# Learned estimates of DFT results (not calculations)

Task: estimate the ML-r2SCAN meta-GGA result for Y2Pd5Bi (space group Pbam).
Answer: permittivity at 633 nm (ε1) 4.9

Q: What does ML-r2SCAN meta-GGA give for W2IrB2 (space group Cm)?
A: The permittivity at 633 nm (ε1) is 1.8.

Task: estimate the ML-r2SCAN meta-GGA result for Ta6NiGe (space group Pm-3).
Answer: permittivity at 633 nm (ε1) -4.7

Q: What does ML-r2SCAN meta-GGA give for Pd5As3 (space group Pbam)?
A: The permittivity at 633 nm (ε1) is -7.2.

Q: What does ML-r2SCAN meta-GGA give for Sn3BSb (space group P2_1/m)?
A: The permittivity at 633 nm (ε1) is -0.7.

Task: estimate the ML-r2SCAN meta-GGA result for Zr5Zn2Al (space group P4/mmm).
Answer: permittivity at 633 nm (ε1) 0.2

Task: estimate the ML-r2SCAN meta-GGA result for Sr2Co2Mn3 (space group C2/m).
Answer: permittivity at 633 nm (ε1) 0.8

Task: estimate the ML-r²SCAN+rVV10 result for Ca2Hf7ZrSe4S12 (space group P2/m).
Answer: permittivity at 633 nm (ε1) 5.6

Task: estimate the ML-r2SCAN meta-GGA result for Ag2Au9Sn (space group P4/mmm).
Answer: permittivity at 633 nm (ε1) -13.9

Q: What does ML-r2SCAN meta-GGA give for La3InO (space group Cmcm)?
A: The permittivity at 633 nm (ε1) is -5.6.

Q: What does ML-r2SCAN meta-GGA give for La2Ge2Sb2C (space group C2/m)?
A: The permittivity at 633 nm (ε1) is 7.7.

Task: estimate the ML-r2SCAN meta-GGA result for Er3Zn6Si2 (space group R-3m).
Answer: permittivity at 633 nm (ε1) 0.4

Task: estimate the ML-r²SCAN+rVV10 result for AuSBi4 (space group C2/m).
Answer: permittivity at 633 nm (ε1) -11.6

Task: estimate the ML-r2SCAN meta-GGA result for YCaB (space group Cmcm).
Answer: permittivity at 633 nm (ε1) -3.9

Q: What does ML-r2SCAN meta-GGA give for Ta2Ir3Zn2 (space group I4/mmm)?
A: The permittivity at 633 nm (ε1) is 12.4.

Task: estimate the ML-r2SCAN meta-GGA result for SrIrPd4Sn2 (space group R-3m).
Answer: permittivity at 633 nm (ε1) -3.7